Neural-network predictions for materials that may not exist (not simulated directly).

ML-DFT (r2SCAN) predicts that Zr2Tc2C3 [C2/m] has a r2SCAN plasma frequency of 3.35 eV. ML-DFT (r2SCAN) gives Cu11Al [P2/m] a plasma energy ħω_p of 7.85 eV. ML-DFT (r2SCAN) predicts that Zr12Ni10Pt5Au12 [I4/mmm] has a plasma energy ħω_p of 2.94 eV. ML-DFT (r2SCAN) predicts that ScFe4Si2 [P42/mnm] has a plasma energy ħω_p of 3.40 eV. ML-DFT (r2SCAN) predicts that Mg2Si3RuPt6 [F222] has a plasma energy ħω_p of 2.63 eV. ML-r2SCAN+rVV10 gives SrCaPdZn [R3m] a plasma energy ħω_p of 4.20 eV. ML-DFT (r2SCAN) gives MgZn2Cu6Ni3N3 [P3m1] a plasma energy ħω_p of 3.44 eV. ML-DFT (r2SCAN) predicts that PdAu2Sn2 [C2/c] has a plasma energy ħω_p of 5.17 eV. ML-DFT (r2SCAN) predicts that Fe6IrAu [Pm-3] has a plasma energy ħω_p of 4.52 eV. ML-DFT (r2SCAN) predicts that Y2Zr9Cd5Cu6Ru3 [Aea2] has a plasma energy ħω_p of 2.26 eV. ML-DFT (r2SCAN) predicts that Ca2Ni2Ga [C2/c] has a plasma energy ħω_p of 2.75 eV. ML-DFT (r2SCAN) gives Ca4Pt2Al3 [C2/m] a plasma energy ħω_p of 3.34 eV.